Surrogate-model predictions

{"compound": "Mo(111)/Li2S(111) junction", "method": "ML-r²SCAN+rVV10", "remark": "this method failed a lab check: work of separation", "interfacial work of separation [J/m2]": 1.2}
{"compound": "Fm-3m TbTe(100) on Im-3m W(110)", "method": "ML-r²SCAN+rVV10", "interfacial work of separation [J/m2]": 2.1}
{"compound": "Sr3P4(010)/SiGe(110) junction", "method": "ML-r²SCAN+rVV10", "interfacial work of separation [J/m2]": 1.2}
{"compound": "YCo5(0001)/ZrSiS(001) junction", "method": "ML-r²SCAN+rVV10", "interfacial work of separation [J/m2]": 2.1}
{"compound": "IrGe4(0001)/ZrRh3(111) junction", "method": "ML-r²SCAN+rVV10", "interfacial work of separation [J/m2]": 3.6}
{"compound": "Ag2GeS3(110)/InN(0001)A junction", "method": "ML-r²SCAN+rVV10", "interfacial work of separation [J/m2]": 1.6}
{"compound": "RbTmO2(10-14)/MgAl2Se4(0001) junction", "method": "ML-r²SCAN+rVV10", "interfacial work of separation [J/m2]": 0.3}
{"compound": "Ag(110)/cubic TaN(100) junction", "method": "ML-r²SCAN+rVV10", "interfacial work of separation [J/m2]": 1.5}
{"compound": "CaGa2As2(10-14)/RbO(011) junction", "method": "ML-r²SCAN+rVV10", "interfacial work of separation [J/m2]": 0.4}
{"compound": "Fd-3m YIr2(111) on I-42d CuBSe2(103)", "method": "ML-r²SCAN+rVV10", "remark": "this method failed a lab check: work of separation", "interfacial work of separation [J/m2]": 2.6}
{"compound": "Pd3Sn(100)/Y3Ge5(001) junction", "method": "ML-r²SCAN+rVV10", "interfacial work of separation [J/m2]": 4.1}
{"compound": "RbBr(100)/K2PtCl4(001) junction", "method": "ML-r²SCAN+rVV10", "interfacial work of separation [J/m2]": 0.2}
{"compound": "Ta3B2(111)/Pt2Si(100) junction", "method": "ML-r²SCAN+rVV10", "interfacial work of separation [J/m2]": 4.1}
{"compound": "I41/amd YSi2(101) on R-3c Ni3C(11-23)", "method": "ML-r²SCAN+rVV10", "interfacial work of separation [J/m2]": 3.3}
{"compound": "I4/mmm Pt2Si(100) on Fm-3m Rh(100)", "method": "ML-r²SCAN+rVV10", "interfacial work of separation [J/m2]": 3.9}
{"compound": "Pm-3m YAg(100) on Fd-3m Si(100)", "method": "ML-r²SCAN+rVV10", "remark": "this method failed a lab check: work of separation", "interfacial work of separation [J/m2]": 2.7}
{"compound": "Cr(100)/NaI(110) junction", "method": "ML-r²SCAN+rVV10", "remark": "this method failed a lab check: work of separation", "interfacial work of separation [J/m2]": 0.5}
{"compound": "Cu6Sn5(110)/YCu5(11-21) junction", "method": "ML-r²SCAN+rVV10", "interfacial work of separation [J/m2]": 2.6}
{"compound": "Pt(110)/RuGa2(010) junction", "method": "ML-r²SCAN+rVV10", "remark": "this method failed a lab check: work of separation", "interfacial work of separation [J/m2]": 3.9}
{"compound": "hexagonal Co(10-11)/TaRu(101) junction", "method": "ML-r²SCAN+rVV10", "interfacial work of separation [J/m2]": 4.9}
{"compound": "Fd-3m Co3O4(110) on F-43m GaAs(110)", "method": "ML-r²SCAN+rVV10", "interfacial work of separation [J/m2]": 1.4}
{"compound": "Re(0001)/NaF(110) (rock salt structure) interface", "method": "ML-r²SCAN+rVV10", "remark": "this method failed a lab check: a work of adhesion's change between two substrates", "interfacial work of separation [J/m2]": 0.5}
{"compound": "NdHg(110)/Ti2Se(110) junction", "method": "ML-r²SCAN+rVV10", "interfacial work of separation [J/m2]": 2.3}
{"compound": "BaTi2O5(001)/Sc2Se3(001) junction", "method": "ML-r²SCAN+rVV10", "interfacial work of separation [J/m2]": 0.7}
{"compound": "Cr3C2(001)/ZnGeP2(100) junction", "method": "ML-r²SCAN+rVV10", "remark": "this method failed a lab check: work of separation", "interfacial work of separation [J/m2]": 3.1}
{"compound": "Cu(111)/cubic ZnS(100) junction", "method": "ML-r²SCAN+rVV10", "remark": "this method failed a lab check: work of separation", "interfacial work of separation [J/m2]": 1.4}
{"compound": "Mo(111)/Er2O2Se(0001) junction", "method": "ML-r²SCAN+rVV10", "remark": "this method failed a lab check: work of separation", "interfacial work of separation [J/m2]": 1.9}
{"compound": "Fm-3m ZrN(100) on R-3m AgInO2(01-12)", "method": "ML-r²SCAN+rVV10", "remark": "this method failed a lab check: work of separation", "interfacial work of separation [J/m2]": 2.7}
{"compound": "Cmcm CaAg(010) on P42/mnm ZnF2(100)", "method": "ML-r²SCAN+rVV10", "remark": "this method failed a lab check: work of separation", "interfacial work of separation [J/m2]": 1.5}
{"compound": "TaB(111)/Ti3Se4(11-20) junction", "method": "ML-r²SCAN+rVV10", "interfacial work of separation [J/m2]": 1.7}
{"compound": "MgO(100)/TaRuSb(110) junction", "method": "ML-r²SCAN+rVV10", "interfacial work of separation [J/m2]": 1}
{"compound": "Fm-3m Ni(110) on Fm-3m NbC(100)", "method": "ML-r²SCAN+rVV10", "interfacial work of separation [J/m2]": 3}